Machine-learning estimates, not calculations

ML-predicted r2SCAN run on SiC, Zr atom at an interstitial site, q = +2, 4H finished: kinetic barrier to long-range diffusion = 2.11 eV